Calculated results with some random noise added

| compound | system | functional | binding energy (positive if they attract) (between neutral defects) [eV] |
|---|---|---|---|
| wurtzite ZnO | 1NN complex of a single F atom replacing O with an interstitial H atom | approximate HSE06 | -0.46 |